These notes report only estimates from a machine-learned model of what the named methods would give, not calculations or measurements. Some random noise has been added.

The ML-predicted HSE06 number for the pairwise binding energy of In at a site normally held by Ge and Cd substituting for Si on neighbouring sites in SiGe (remark: all defects neutral) is 0.6 eV.
Estimated incremental interstitial binding energy for germanium containing an interstitial C atom attached to a vacancy with three Sn on neighbouring lattice sites (remark: all defects neutral) (ML-predicted HSE06): about 4.1 eV.
The ML-predicted HSE06 number for the trapping energy (energy released when the neutral cluster binds one more neutral interstitial) of the vacancy-centred GeV cluster in silicon after capturing an interstitial Fe atom is 3.7 eV.
ML-predicted HSE06 predicts the neutral-pair binding energy for a pair of adjacent defects in silicon comprising the S-on-Si substitution and one Li atom in place of a host Si atom to be about 3.4 eV.
Evaluating the capture energy (drop in energy on adding one neutral interstitial to the neutral cluster) for one vanadium atom in an interstitial position trapped by a cluster of four Zn substituted next to a vacancy in germanium with ML-predicted HSE06 gives 2.27 eV.
ML-predicted HSE06 puts the neutral-state binding energy for the Ni-on-Ge substitution and substitutional Al on the Si site in adjacent positions in the SiGe, ordered as zinc blende (the real alloy is random) lattice at 0.5 eV.
The ML-predicted HSE06 prediction for the trap binding energy (last interstitial only, all species neutral, positive if trapped) of Na at an interstitial site trapped by a monovacancy with four Sn substituted in its first shell in Ge is 0.8 eV.
For the neutral binding energy (referenced to the two isolated neutral defects, positive if pairing is favoured) for a single N atom replacing Ge in the first coordination shell of H at an interstitial site in SiGe, the ML-predicted HSE06 value is 2.66 eV.
Note that the ML-predicted HSE06 sequential binding energy (energy with which the preformed neutral cluster holds one further neutral interstitial) for the defect in Si made by adding interstitial Au to a monovacancy with one Sb substituted in its first shell is 4.79 eV.
Next is the Pt interstitial and a single Fe interstitial on neighbouring sites in germanium, where ML-predicted HSE06 puts the binding energy (energy released when two neutral defects form a neutral pair) at 1.2 eV.
Method: ML-predicted HSE06; property: binding energy (neutral pair relative to its separate neutral parts, positive if bound); structure: the Na_Ge substitutional defect paired with the Sc interstitial at nearest-neighbour distance in SiGe; value: 3.18 eV.
